compound & symmetry & method & birefringence at 589 nm \\
\hline
Ra$_2$PaVS$_6$ & No. 164 & ML-r2SCAN shifted to the HSE06 gap & 0.34 \\